formula, symmetry, system, functional, remark, result
Lu₂₀Se₆S₄O₅, P3̄, -, ML-HSE06, -, estimated Eg 0.00 eV
"GaAs–GaAs heterointerface, coherently strained to (001)-oriented GaAs", -, -, ML-HSE06 with spin–orbit coupling, this method failed a lab check, valence band offset of the first layer with respect to the second layer 0.00 eV
Ni2Hf3Te, P-3m1, -, ML-r2SCAN+rVV10, -, bulk elastic modulus 107 GPa
Mg₃BeSe₄(001), I4̄2m, from the bulk band edges, ML-r2SCAN, -, ionization energy 6.76 eV
Ag₂InAlSe₄, I4̄, "Cr substitutional on In (Cr_{In}), under the most favorable growth conditions for the defect", ML-r2SCAN+rVV10 with HSE06 band edges, further charges may be stable, formation energy with the Fermi level at midgap 1.29 eV
Te in Co at 700 K, -, -, ML-r2SCAN, -, free energy of grain boundary segregation -0.84 eV
Zr5Si3 on BAs(001), -, -, ML-r2SCAN, -, interface energy E_int 0.61 J/m2
tetragonal Sr₂NiWO₆(310), -, from the bulk band edges, ML-r2SCAN, -, ionization energy 6.35 eV